Machine-learning estimates, not calculations

Task: estimate the ML-predicted r2SCAN+rVV10 result for P3121 Se(10-10) on P4/nmm BiOF(001).
Answer: work of interfacial separation 0.3 J/m²

Q: What does ML-predicted r2SCAN+rVV10 give for the anatase-structured TiO2(001)/Zr(0001) interface (remark: this method failed a lab check: a work of adhesion's change between two substrates)?
A: The work of separation (WoS) is 2.8 J/m².

Task: estimate the ML-predicted r2SCAN+rVV10 result for cubic Ir(110) on a B20 PdGa(110) substrate.
Answer: work of interfacial separation 4.6 J/m²

Q: What does ML-predicted r2SCAN+rVV10 give for orthorhombic CoB(210) on a cubic AgCl(110) substrate (remark: this method failed a lab check: work of separation)?
A: The work of interfacial separation is 1.3 J/m².

Task: estimate the ML-predicted r2SCAN+rVV10 result for P63/mcm Zr5Si3(0001) on I41/a BaMoO4(001) (remark: this method failed a lab check: work of separation).
Answer: work of interfacial separation 1.6 J/m²

Q: What does ML-predicted r2SCAN+rVV10 give for cubic AuZn(100) on a monoclinic TaSb2(20-1) substrate?
A: The work of interfacial separation is 1.6 J/m².

Task: estimate the ML-predicted r2SCAN+rVV10 result for cubic YPt3(111) on a tetragonal Sr2Nb5O9(001) substrate.
Answer: work of interfacial separation 1.8 J/m²

Q: What does ML-predicted r2SCAN+rVV10 give for trigonal SiTe2(01-11) on a MoSi2-type TaNi2(001) substrate?
A: The work of interfacial separation is 3.1 J/m².